{"compound": "bilayer O (group 64)", "method": "ML-r²SCAN+rVV10", "remark": "this method failed a lab check", "separation work [J/m^2]": 0.371}
{"compound": "Ag3SbO3 (11-20) surface", "space_group": "No. 161", "method": "ML-r²SCAN+rVV10", "specific surface energy [J/m^2]": 0.67}
{"compound": "hexagonal MoS2(0001)/cubic ZrO2(111) stack", "method": "ML-r²SCAN+rVV10", "remark": "this method failed a lab check", "interface separation energy [J/m^2]": 0.39}
{"compound": "GdCuHg7Zn7Br8S8", "space_group": "Cm", "system": "(31-1) surface", "method": "ML-r²SCAN+rVV10", "specific surface energy [J/m^2]": 0.37}